Surrogate-model predictions

Be(0001) on a diamond-structured C(001) substrate by ML-predicted r2SCAN+rVV10 (remark: this method failed its lab check) => work of separation 3 J/m²
P21/m HfSe3(001) on Fm-3m Mg2Sn(110) by ML-predicted r2SCAN+rVV10 => work of separation 0.7 J/m²
Fm-3m ScS(100) on C2/m Sr2Ru3O10(100) by ML-predicted r2SCAN+rVV10 => work of separation 3.3 J/m²
cubic Fe3Al(110)/rhombohedral KHoS2(10-14) interface by ML-predicted r2SCAN+rVV10 (remark: this method failed a lab check: work of separation) => work of separation 1.4 J/m²
cubic TiW(111) [bcc (111)]/hexagonal Nd(0001) interface by ML-predicted r2SCAN+rVV10 => work of separation 3.3 J/m²
cubic LaCd(111)/cubic Ta(110) interface by ML-predicted r2SCAN+rVV10 => work of separation 2.5 J/m²
cubic MgAu(110)/hexagonal Pt2Ge(10-11) interface by ML-predicted r2SCAN+rVV10 => work of separation 2.5 J/m²
Fm-3m Li2O(111) on I-42d CuBS2(110) by ML-predicted r2SCAN+rVV10 => work of separation 0.3 J/m²
Pm-3m TbMg(111) on F-43m BAs(110) by ML-predicted r2SCAN+rVV10 (remark: this method failed a lab check: work of separation) => work of separation 2.4 J/m²
P63/mcm Hf5Ge3(0001) on P63mc ZnS(0001)A by ML-predicted r2SCAN+rVV10 (remark: this method failed a lab check: work of separation) => work of separation 2.4 J/m²
Al(001) on NaTaO3(010) (orthorhombic perovskite structure) by ML-predicted r2SCAN+rVV10 (remark: this method failed a lab check: a work of adhesion's change between two substrates) => work of separation 0.6 J/m²
orthorhombic YGe3(010)/cubic Cu3VSe4(100) interface by ML-predicted r2SCAN+rVV10 (remark: this method failed a lab check: work of separation) => work of separation 2 J/m²
hexagonal ZrNi3(10-10)/cubic TbZn(100) interface by ML-predicted r2SCAN+rVV10 => work of separation 3.6 J/m²
rhombohedral KErS2(10-14)/hexagonal BaNiO3(10-10) interface by ML-predicted r2SCAN+rVV10 => work of separation 0.6 J/m²
cubic Pt(111)/tetragonal CuInS2(101) interface by ML-predicted r2SCAN+rVV10 (remark: this method failed a lab check: work of separation) => work of separation 1.7 J/m²
cubic FeNi3(111)/orthorhombic GeS(100) interface by ML-predicted r2SCAN+rVV10 (remark: this method failed a lab check: work of separation) => work of separation 1.6 J/m²